{"compound": "ScNiRhGe₃", "space_group": "I4/mmm, No. 139", "method": "ML-HSE06 hybrid DFT", "predicted bandgap [eV]": 0.00}